Estimates, from a fitted model

For each compound: ML-estimated thermal conductivity [W/(cm K)]; ML-estimated melting point T_m [K]
Cu3GeP7 | 0.042 1072
HgNb2S4Te2 | 0.017 1186
Si3PdP4 | 0.09 1341
SbPd3 | 0.14 1338
Ca4ErBi3O10 | 0.013 1512
In2SeS2 | 0.017 1158
ErIS | 0.020 1699
CuCr1.41Sn0.59S4 | 0.014 1315
Mo2Te4S13 | 0.018 733
SmSbPt | 0.026 1911
Ba2TiSnS6 (space group Fm-3m) | 0.0053 1402
Cd5Te3Se2 | 0.026 1349
Ba4Zr3O10 (space group Fmmm) | 0.026 2468
NiGaTe2 (space group I-42d) | 0.041 1019
Cd2Ge | 0.12 711
Si3Se4Br | 0.021 735
SrGa2Se2 | 0.020 1258
Y0.96Sc0.04VO4 | 0.09 2061
Ag0.92Co0.08F | 0.010 779
Pb0.7Sn0.3Se0.74Te0.26 (space group Fm-3m) | 0.012 1190
MnFeGe2S6 | 0.019 1121
La0.99Ce0.01N0.94 | 0.040 2327
TiMo2W2O14 | 0.023 1259
La2ZnSiSe6 | 0.0079 1422
NaGd6P2 | 0.028 1518
GaLi5Si2 | 0.028 1098
GeLi2O6W (space group I41/acd) | 0.030 1286
Ge0.99Ga0.01Te (space group R3m) | 0.019 893
TmMgBi | 0.042 1495
Cu12Sb4Se13 | 0.0065 866
Sb0.99Pt0.01 | 0.16 834
LiY0.81Lu0.19F4 | 0.045 1107